A fitted model's guesses for real and hypothetical materials.

Calculations on SnGa₄Sb₂S in No. 121 with ML-hybrid DFT (HSE06) yield an estimated bandgap energy of 0.6 eV. Calculations on Nb(100) (Im-3m) on top of Ge₂Sb₂Te₅(0001) (P-3m1) with ML-r2SCAN+rVV10 with HSE06 band edges (remark: this method failed a lab check) yield an n-type Schottky barrier height of 0.1 eV. Calculations on SrC₃P₃O₉NH₁₀(100) in No. 2 with ML-DFT (r2SCAN) yield an ionization energy of 6.7 eV. With ML-r2SCAN+rVV10, we obtain for the rutile-type SnO₂(101)–Hf(0001) interface (remark: this method failed a lab check) a reversible work per unit area to separate the interface into two free surfaces of 5.3 J m-2. With ML-DFT (r2SCAN), we obtain for CaLa in No. 63 (remark: without LO-TO splitting) a highest phonon wavenumber at q = 0 (without LO–TO splitting) of 151 cm⁻¹. With ML-r2SCAN+rVV10 with HSE06 band edges, we obtain for a missing aluminum atom in GaAl₂ThNa₂As₅ in No. 2 (Δμ at the growth limit of lowest defect ΔH_f) (remark: further charges may be stable) a formation energy ΔE_f with the Fermi level at the center of the bandgap of 1.7 eV. Calculations on Mn₄Nb₄Si₇ in No. 139 with ML-DFT (r2SCAN) yield an estimated bandgap energy of 0.0 eV. With ML-DFT (r2SCAN), we obtain for Cu₂Ti₃ThY₂GeS₁₂ in No. 6 a bulk elastic modulus of 73 GPa. With ML-DFT (r2SCAN), we obtain for LiRuO4 in I41md a bulk elastic modulus of 78 GPa. With ML-hybrid DFT (HSE06), we obtain for Cs2TiVBr8 in P-1 an estimated bandgap energy of 1.9 eV. Calculations on the KNbO₃–Ba₀.₅Pb₀.₅Sn₀.₂₅Ti₀.₇₅O₃ heterointerface, pseudomorphic on SrTiO₃(001) with an ML model of a dielectric-dependent hybrid + SOC (remark: this method failed a lab check) yield a valence band discontinuity ΔE_v (positive if higher in KNbO₃) of -0.8 eV. With ML-DFT (r2SCAN), we obtain for Sn3N4 in P2/c an elastic shear modulus of 101 GPa. With ML-DFT (r2SCAN), we obtain for the Sn–Sc antisite pair in SnScF₇ in No. 74 (charge: 0) a ΔE for site exchange of a nearby atom pair of 1.2 eV. Calculations on largely disordered Ga3Os on amorphous ZrO2 with ML-DFT (r2SCAN) (remark: a learned potential made the glass) yield an unrelaxed interfacial separation energy per unit area of 1.3 J m-2. Calculations on Cl in Al at 700 K with ML-DFT (r2SCAN) yield a grain boundary segregation free energy of -1.4 eV. Calculations on Au₄La₂K in No. 139 with ML-DFT (r2SCAN) yield a formation enthalpy of -0.7 eV per atom.